Machine-learning estimates (not first-principles results):

Q: What does ML-r2SCAN give for NbFe₂NiRuRh (I4mm) (remark: without LO-TO splitting)?
A: The ω_max(Γ) is 284 cm^-1.

Task: estimate the ML-r2SCAN result for Y12In3BiS24 (R-3) (remark: without LO-TO splitting).
Answer: ω_max(Γ) 347 cm^-1

Q: What does ML-r2SCAN give for Sr₂Ta₂O₇ (Ima2) (remark: without LO-TO splitting)?
A: The ω_max(Γ) is 892 cm^-1.

Q: What does ML-r2SCAN give for LuP2O2N3 (Pnma) (remark: without LO-TO splitting)?
A: The ω_max(Γ) is 1207 cm^-1.

Q: What does ML-r2SCAN+rVV10 give for VMoP (Pnma) (remark: without LO-TO splitting)?
A: The ω_max(Γ) is 444 cm^-1.

Task: estimate the ML-r2SCAN result for Cs₁₆W₇O₂₉ (Pm) (remark: without LO-TO splitting).
Answer: ω_max(Γ) 942 cm^-1

Task: estimate the ML-r2SCAN result for FrPb(CO₃)F (C2/c) (remark: without LO-TO splitting).
Answer: ω_max(Γ) 1453 cm^-1

Q: What does ML-r2SCAN give for TiMnCo₃B (P6₃/mmc) (remark: without LO-TO splitting)?
A: The ω_max(Γ) is 650 cm^-1.

Q: What does ML-r2SCAN give for CuBiGa₄Te₈ (C2) (remark: without LO-TO splitting)?
A: The ω_max(Γ) is 215 cm^-1.

Q: What does ML-r2SCAN+rVV10 give for Li₅GeAs₃ (Pnma) (remark: without LO-TO splitting)?
A: The ω_max(Γ) is 417 cm^-1.

Task: estimate the ML-HSEsol result for Na₂PbBr₄ (Cmmm) (remark: without LO-TO splitting).
Answer: ω_max(Γ) 173 cm^-1

Task: estimate the ML-r2SCAN result for Hf4ScGa2Os2O3 (R-3m) (remark: without LO-TO splitting).
Answer: ω_max(Γ) 506 cm^-1

Task: estimate the ML-r2SCANh result for Ca₂YVO₆ (P2₁/c) (remark: without LO-TO splitting).
Answer: ω_max(Γ) 772 cm^-1

Task: estimate the ML-PBEsol+U result for Ba₅ZnCl₁₂ (C2/m) (remark: without LO-TO splitting).
Answer: ω_max(Γ) 235 cm^-1

Task: estimate the ML-PBEsol+U result for CsBe2CrMo2F13 (C2/c) (remark: without LO-TO splitting).
Answer: ω_max(Γ) 823 cm^-1

Task: estimate the ML-r2SCAN result for CoPd2F9 (P321) (remark: without LO-TO splitting).
Answer: ω_max(Γ) 544 cm^-1